Estimates, from a fitted model

# ML-estimated a lattice parameter [Å]
LaO (R-3m) 4.504
(NH4)2IrBr6 (Fm-3m) 9.02
Gd(NiSb)₂ (#129) 4.354
LuW (P-6m2) 3.426
Pt₂NiH₅ (#129) 3.947
Cu₁.₈Se₀.₄S₀.₆ (#166) 4.571
EuNi2Sb2 (I4/mmm) 4.348
EuMn2Bi2 (P-3m1) 4.655
Na2Sr (P63/mmc) 7.38
Hf10In6N (P-31m) 7.81
Mg₅Co₃ (#166) 6.018
Nd3Al5O12 (Ia-3d) 11.94
Er₂Zn₂SnO₇ (#113) 7.85
CsNdF4 (P32) 7.43
Ba₃Nb₂FeO₉ (#164) 5.506
Cu₀.₉₂Mn₃N₀.₉Zn₀.₀₈ (#221) 3.897
NbPd₂ (#194) 3.197
MgInAu₂ (#225) 6.183
V2Ga4.85Ge0.15 (P4/mbm) 9.03
AgSb₂Te (#129) 4.309
TbB₂Au₂ (#127) 4.665
PrTlO2 (P41) 4.726
CeSc₃Al₄O₁₂ (#155) 7.47
Gd2W2O7 (Fd-3m) 8.77